{"formula": "monoclinic CaLu2S3O13", "sg": "P21/m", "xc": "ML-r²SCAN shifted to the HSE06 gap", "long-wavelength birefringence": 0.033}
{"formula": "monoclinic strontium dicarbide", "sg": "C2/m", "xc": "ML-r²SCAN shifted to the HSE06 gap", "long-wavelength birefringence": 0.211}
{"formula": "orthorhombic K3LuGe2", "sg": "Ibam", "xc": "ML-r²SCAN+rVV10 shifted to the HSE06 gap", "long-wavelength birefringence": 0.47}
{"formula": "triclinic B10H10Cl8P2Sn", "sg": "P-1", "xc": "ML-r²SCAN+rVV10 shifted to the HSE06 gap", "long-wavelength birefringence": 0.054}
{"formula": "tetragonal K2(N3)Br", "sg": "P4/mbm", "xc": "ML-r²SCAN shifted to the HSE06 gap", "long-wavelength birefringence": 0.216}
{"formula": "triclinic B2H14I2CuN10O14", "sg": "P-1", "xc": "ML-r²SCAN+rVV10 shifted to the HSE06 gap", "long-wavelength birefringence": 0.149}
{"formula": "monoclinic C13H14Cl2O4", "sg": "P21", "xc": "ML-r²SCAN+rVV10 shifted to the HSE06 gap", "long-wavelength birefringence": 0.138}
{"formula": "monoclinic RbAuSnSe3", "sg": "C2/m", "xc": "ML-r²SCAN+rVV10 shifted to the HSE06 gap", "long-wavelength birefringence": 0.258}
{"formula": "Na3GaBi4O9", "sg": "P21/m", "xc": "ML-r²SCAN shifted to the HSE06 gap", "long-wavelength birefringence": 0.140}
{"formula": "tetragonal InGeSbO6", "sg": "P42nm", "xc": "ML-r²SCAN shifted to the HSE06 gap", "long-wavelength birefringence": 0.079}
{"formula": "monoclinic C9H7Br2NO2", "sg": "Cc", "xc": "ML-r²SCAN+rVV10 shifted to the HSE06 gap", "long-wavelength birefringence": 0.28}
{"formula": "monoclinic Li2NpO5", "sg": "C2/c", "xc": "ML-r²SCAN shifted to the HSE06 gap", "long-wavelength birefringence": 0.118}
{"formula": "HfTh4O10", "sg": "R-3m", "xc": "ML-r²SCAN shifted to the HSE06 gap", "long-wavelength birefringence": 0.0058}
{"formula": "HThBr6", "sg": "P-31m", "xc": "ML-r²SCAN+rVV10 shifted to the HSE06 gap", "long-wavelength birefringence": 0.204}
{"formula": "rhombohedral Li3SbSe3", "sg": "R3c", "xc": "ML-r²SCAN shifted to the HSE06 gap", "long-wavelength birefringence": 0.125}
{"formula": "monoclinic GaNbWO6", "sg": "Cc", "xc": "ML-r²SCAN+U shifted to the HSE06 gap", "long-wavelength birefringence": 0.133}